Estimated by a model fitted to DFT

ML-estimated HSE06 run on indium phosphide (InP), arsenic substituting for phosphorus paired with a phosphorus-on-indium antisite defect finished: pair binding energy for neutral defects (> 0 is attractive) = 0.6 eV
estimated HSE06 run on zinc oxide (ZnO), boron substituting for zinc paired with tin substituting for zinc finished: pair binding energy for (B_Zn–Sn_Zn)••• from B_Zn• + Sn_Zn•• (> 0 is attractive) = -0.62 eV
ML-predicted HSE06 run on magnesium oxide (MgO), sulfur substituting for oxygen paired with titanium substituting for magnesium finished: pair binding energy for neutral defects (> 0 is attractive) = 0.45 eV
ML-estimated HSE06 run on sapphire (alumina), phosphorus substituting for aluminum paired with tin substituting for aluminum finished: pair binding energy for Fermi energy at the valence band edge (> 0 is attractive) = -0.76 eV
ML-estimated HSE06 run on monoclinic HfO2 in P21/c, In on Hf's site next to La on Hf's site finished: pair binding energy for (In_Hf–La_Hf)• from In_Hf• + La_Hf× (> 0 is attractive) = 1.25 eV
ML-predicted HSE06 run on cadmium telluride (CdTe), carbon interstitial paired with the chromium interstitial finished: pair binding energy for neutral defects (> 0 is attractive) = 0.69 eV
ML-estimated HSE06 run on rhombohedral LaAlO3 in R-3c, Sb on Al's site next to Sn on Al's site finished: pair binding energy for (Sb_Al–Sn_Al)• from Sb_Al× + Sn_Al• (> 0 is attractive) = 0.09 eV
surrogate HSE06 run on IGZO (InGaZnO₄) in P2/m, silicon substituting for gallium paired with a zinc vacancy, an ordered alloy finished: pair binding energy for neutral defects (> 0 is attractive) = 2.4 eV
estimated HSE06 run on monoclinic zirconia in P2₁/c, calcium substituting for zirconium paired with gallium substituting for oxygen finished: pair binding energy for (Ca_Zr–Ga_O)′′′′ from Ca_Zr′′ + Ga_O′′ (> 0 is attractive) = -0.71 eV
ML-predicted HSE06 run on beta-gallium oxide, oxygen vacancy paired with the copper interstitial finished: pair binding energy for Fermi energy at mid-gap (> 0 is attractive) = -0.21 eV
estimated HSE06 run on zinc blende boron arsenide, silicon substituting for boron paired with the copper interstitial finished: pair binding energy for neutral defects (> 0 is attractive) = 0.93 eV
ML-predicted HSE06 run on zinc telluride (ZnTe), magnesium substituting for zinc paired with silicon substituting for tellurium finished: pair binding energy for (Mg_Zn–Si_Te)′′ from Mg_Zn× + Si_Te′′ (> 0 is attractive) = 0.11 eV
estimated HSE06 run on 2H-molybdenum disulfide in P6₃/mmc, carbon substituting for sulfur paired with the cobalt interstitial finished: pair binding energy for (C_S–Coᵢ)• from C_S× + Coᵢ• (> 0 is attractive) = 0.58 eV
ML-predicted HSE06 run on wurtzite BeO in P63mc, Na on Be's site next to interstitial Co finished: pair binding energy for Fermi energy at mid-gap (> 0 is attractive) = 1.07 eV
ML-HSE06 run on bixbyite In2O3 in Ia-3, As on In's site next to Te on O's site finished: pair binding energy for neutral defects (> 0 is attractive) = 1.16 eV
ML-estimated HSE06 run on hexagonal boron nitride, lithium substituting for boron paired with the nickel interstitial finished: pair binding energy for (Li_B–Niᵢ)× from Li_B′ + Niᵢ• (> 0 is attractive) = 3.79 eV
ML-estimated HSE06 run on gallium arsenide (GaAs), zirconium substituting for gallium paired with the chlorine interstitial finished: pair binding energy for (Zr_Ga–Clᵢ)•• from Zr_Ga• + Clᵢ• (> 0 is attractive) = 0.06 eV
ML-estimated HSE06 run on gallium phosphide (GaP), niobium substituting for gallium paired with a phosphorus vacancy finished: pair binding energy for (Nb_Ga–V_P)•• from Nb_Ga• + V_P• (> 0 is attractive) = 0.44 eV
estimated HSE06 run on sinoite (disilicon dinitride oxide), hafnium substituting for silicon paired with sulfur substituting for oxygen finished: pair binding energy for (Hf_Si–S_O)′′ from Hf_Si′′ + S_O× (> 0 is attractive) = 1.05 eV
ML-estimated HSE06 run on aluminum nitride (AlN), titanium substituting for aluminum paired with the chlorine interstitial finished: pair binding energy for (Ti_Al–Clᵢ)× from Ti_Al• + Clᵢ′ (> 0 is attractive) = 1.5 eV
ML-HSE06 run on germanium (Ge), substitutional silicon paired with the beryllium interstitial finished: pair binding energy for (Si_Ge–Beᵢ)× from Si_Ge× + Beᵢ× (> 0 is attractive) = 0.26 eV
ML-estimated HSE06 run on 2H-tungsten diselenide, germanium substituting for tungsten paired with strontium substituting for tungsten finished: pair binding energy for neutral defects (> 0 is attractive) = 0.84 eV
ML-estimated HSE06 run on α-quartz silica in P3₂21, cadmium substituting for silicon paired with strontium substituting for silicon finished: pair binding energy for neutral defects (> 0 is attractive) = 2.95 eV
ML-HSE06 run on 3C-silicon carbide, chromium interstitial paired with the manganese interstitial finished: pair binding energy for (Crᵢ–Mnᵢ)• from Crᵢ• + Mnᵢ× (> 0 is attractive) = 1.31 eV
estimated HSE06 run on gallium nitride (GaN), arsenic substituting for gallium paired with titanium substituting for gallium finished: pair binding energy for (As_Ga–Ti_Ga)•• from As_Ga• + Ti_Ga• (> 0 is attractive) = -0.14 eV
ML-HSE06 run on beta-Si3N4 in P63/m, Ta on Si's site next to Zr on Si's site finished: pair binding energy for (Ta_Si–Zr_Si)× from Ta_Si× + Zr_Si× (> 0 is attractive) = 0.64 eV
ML-predicted HSE06 run on zinc selenide (ZnSe), aluminum substituting for zinc paired with silicon substituting for zinc finished: pair binding energy for Fermi energy at the conduction band edge (> 0 is attractive) = 0.23 eV
surrogate HSE06 run on α-quartz germanium dioxide, fluorine interstitial paired with the sodium interstitial finished: pair binding energy for Fermi energy at the conduction band edge (> 0 is attractive) = 0.37 eV
estimated HSE06 run on zinc blende SiGe in F-43m, boron substituting for germanium paired with lutetium substituting for silicon, an ordered alloy finished: pair binding energy for Fermi energy at mid-gap (> 0 is attractive) = 0.17 eV
ML-predicted HSE06 run on α-tin monoxide in P4/nmm, potassium substituting for tin paired with silicon substituting for tin finished: pair binding energy for (K_Sn–Si_Sn)× from K_Sn′ + Si_Sn× + h⁺ (> 0 is attractive) = 0.43 eV
estimated HSE06 run on rutile TiO2 in P42/mnm, As on O's site next to a vacancy of O finished: pair binding energy for (As_O–V_O)′ from As_O′ + V_O× (> 0 is attractive) = 0.4 eV
surrogate HSE06 run on hexagonal lanthanum oxide in P-3m1, carbon substituting for lanthanum paired with the cobalt interstitial finished: pair binding energy for (C_La–Coᵢ)′′ from C_La′′′ + Coᵢ• (> 0 is attractive) = 2.34 eV